crystal, space group, theory, predicted onset above band gap [eV]
LaMgAuP2, P3m1, ML-r2SCAN shifted to the HSE06 gap, 0.60
C6H18BaN4O12S2, P-1, ML-r2SCAN+rVV10 shifted to the HSE06 gap, 0.06
Se2H6CaO6, R3, ML-r2SCAN+rVV10 shifted to the HSE06 gap, 0.09
BaGe4O9, P-6c2, ML-r2SCAN shifted to the HSE06 gap, 0.62
InSi4Sb5, R3m, ML-r2SCAN+rVV10 shifted to the HSE06 gap, 0.72
BaGa4O7, Pc, ML-r2SCAN+rVV10 shifted to the HSE06 gap, 0.09
Ce(SO4)(OH), P21/c, ML-r2SCAN+U shifted to the HSE06 gap, 0.21
C34H32N2S4, P-1, ML-r2SCAN+rVV10 shifted to the HSE06 gap, 0.04
C6H9AsO6, R3c, ML-r2SCAN+rVV10 shifted to the HSE06 gap, 0.05
B2Ba2MnO6, P-1, ML-r2SCAN+U shifted to the HSE06 gap, 0.78
I3Li2Na, Imm2, ML-r2SCAN shifted to the HSE06 gap, 0.02
BaMn3O14V4, P2_1/c, ML-r2SCAN+U shifted to the HSE06 gap, 0.01